NpTlNaCl₆ (P3̄1c), Te dopant on a Cl site by ML-r²SCAN+rVV10 with HSE06 band edges (remark: further charges may be stable) => (0/+1) level relative to the valence band maximum 1.3 eV
Sc₂SrS₄ (Pnma), vanadium dopant on a Sc site by ML-HSE (remark: further charges may be stable) => (0/+1) level relative to the valence band maximum 0.3 eV